Machine-learning estimates, not calculations

wurtzite AlN (P63mc), S on N's site next to interstitial Al by estimated HSE06 -> binding energy (positive if they attract) (Fermi level at the conduction band's bottom) 0.91 eV
alpha-quartz silicon dioxide, sodium–sodium defect pair (Na_Si–Na_i) by ML-predicted HSE06 -> binding energy (positive if they attract) (between neutral defects) 7.75 eV
diamond cubic silicon, palladium–antimony defect pair (Pd_Si–Sb_Si) by ML-predicted HSE06 -> binding energy (positive if they attract) (Pd_Si(0) + Sb_Si(+1) → Pd_Si–Sb_Si(+1)) 0.23 eV
HfO2 (Pca21), Mn on Hf's site next to N on O's site by surrogate HSE06 -> binding energy (positive if they attract) (Fermi level at mid-gap) 0.05 eV
α-aluminum oxide (R-3c), cadmium–zirconium defect pair (Cd_Al–Zr_Al) by ML-predicted HSE06 -> binding energy (positive if they attract) (between neutral defects) 5.81 eV
β-gallium(III) oxide (C2/m), iodine–molybdenum defect pair (I_O–Mo_Ga) by ML-HSE06 -> binding energy (positive if they attract) (Fermi level at the host's own trapped hole's level) -1.81 eV
monoclinic ZrO2 (P21/c), La on Zr's site next to P on O's site by ML-estimated HSE06 -> binding energy (positive if they attract) (La_Zr(-1) + P_O(+1) → La_Zr–P_O(0)) 0.73 eV